A fitted model's guesses for possibly hypothetical materials (not calculations).

Formula; Symmetry; System; Functional; Remark; Result
K₃In₃W₃N₁₀; R3, no. 146; neutral W vacancy, W-rich; ML-r2SCAN meta-GGA; -; change of net moment 0.13 μB
Zn2(SO3)Br2; P-3; -; ML-r²SCAN + SOC; -; valence spin splitting 0.00 meV
SrGaF₅; P2₁2₁2₁, no. 19; -; ML-r²SCAN shifted to the HSE06 gap; -; refractive index at 589 nm (along c) 1.47
Ca2GeO4; Pnma; N on O's site; ML-r²SCAN with HSE06 band edges; further charges may be stable; transition level below conduction band (0/-1) 2.60 eV